Predictions of a model fitted to DFT for possibly hypothetical materials (not calculations)

Q: What does ML-r2SCAN+rVV10 give for Hf4Zn3CdBi3Te (P2)?
A: The bulk modulus is 85 GPa.

Q: What does ML-r2SCAN+U give for CsCeP4O12 (Pna21)?
A: The bulk modulus is 40.7 GPa.